Estimates from a network trained on simulations for possibly hypothetical materials.

SrNb2(N2O7)2 [P2_1/c, No. 14] by ML-r2SCAN+U and HSE06 -> high-frequency dielectric constant 2.99
PbZr0.25Sn0.75O3/SrZrO3 heterojunction on a (001) Sr0.5Pb0.5Hf0.75Ge0.25O3 substrate by an ML model of a dielectric-dependent hybrid+SOC (remark: this method failed a lab check) -> VBO (first layer − the second layer) 1.03 eV
Fd-3m ZrMo2(110) on P21/c SrBiO3(10-1) by ML-r2SCAN+rVV10 with HSE06 band edges (remark: this method failed a lab check) -> n-type SBH -0.20 eV
Li2Sr2Si5O13 [P-1] by ML-HSE -> estimated energy gap 6.51 eV
LiMg2OsH7 [P6_3/mmc, No. 194], temperature: 300 K by ML-r²SCAN -> lattice thermal conductivity κ_l in the absence of isotopic disorder 5.4 W m-1 K-1
R-3 SbI3(0001) on Pbam PbZrO3(100) by ML-r2SCAN+rVV10 with HSE06 band edges -> VBO (film − the substrate) -0.58 eV
Yb4In2O9 [P2_1/c, No. 14] by ML-HSE06, on the structure from r2SCAN -> high-frequency dielectric constant 3.89
ScHfZr4 [Immm], (010) surface by ML-RPBE -> RPBE adsorption energy of CO -3.26 eV